According to ML-DFT-r2SCAN, ScAgTe2 (P-3m1, no. 164) has a ΔHf of -0.92 eV per atom.
At the ML-DFT-r2SCAN level, the BiPdAc(041) surface (Cmcm, no. 63) shows a vacuum work function of 3.41 eV.
At the ML-r²SCAN+rVV10 level, the Ru (0001)/KBr (110) (rock salt type) interface (remark: this method failed a lab check) shows a reversible work per unit area to separate the interface into two free surfaces of 0.58 J/m².
According to an ML model of a dielectric-dependent hybrid+SOC, β-Ga2O3/β-Al0.5In0.5GaO3 on β-AlIn0.25Ga0.75O3(001) (remark: this method failed a lab check) has an electron barrier from the first layer into the second layer of -0.06 eV.
According to ML-r²SCAN+rVV10, BiNa2Cs (Pmmn, no. 59) has a shear modulus G of 7.4 GPa.
According to ML-DFT-r2SCAN, Y4Ge3S12 (R3c) has an electron effective mass m* of 2.8 m0.
At the ML-HSE06+SOC level, In0.75Ga0.25As/In0.8125Al0.1875P on GaSb(001) (remark: this method failed a lab check) shows a hole barrier from the first layer into the second layer of 0.33 eV.
According to ML-DFT-r2SCAN, the Nb2CN(10-10) surface (P6_3mc, no. 186) has a surface formation energy of 2.18 J/m².
At the ML-r²SCAN+rVV10 level, PaCuTlSe3 (Cmcm, no. 63) shows a hole eff. mass of 23.9 m0.
According to ML-r²SCAN+rVV10, orthorhombic CrB4 (001) grown on monoclinic La2SiO5 (10-1) (remark: this method failed a lab check) has a work per unit area to separate the interface into two free surfaces of 1.36 J/m².
According to an ML model of the study of a defect (r²SCAN+rVV10, against HSE06's band edges, with one trapped carrier's self-interaction removed), Be on Al's site in AlPoBr (Pna21) (remark: further charges may be stable) has a formation energy of the defect with the Fermi level at mid-gap, under growth conditions that favour it of 0.63 eV.
At the ML-r²SCAN+rVV10 level, melt-quenched amorphous SiC:H (34 at.% Si, 43 at.% C and 23 at.% H, mass density 2.254 g cm⁻³) (remark: a learned potential made the glass) shows a Young's modulus of 174 GPa.
According to ML-DFT-r2SCAN, AuNi7Ga2Hf6La2 (Cmm2, no. 35) has a free-carrier plasma frequency of 2.48 eV.
At the ML-DD-r²SCANH with spin-orbit coupling level, Ga5InN6 (P3m1, no. 156) shows a predicted band gap of 2.59 eV.
At the ML-DFT-r2SCAN level, Sr3Mo on amorphous ZrO2 (remark: a learned potential made the glass) shows an unrelaxed work of separation of 3.12 J/m².
At the ML-r²SCAN with hybrid band edges level, Ge with an amorphous Hf0.8Y0.2O1.16N0.5 overlayer (remark: a learned potential made the glass; this method failed a lab check) shows a ΔEc (insulator relative to the semiconductor) of 2.02 eV.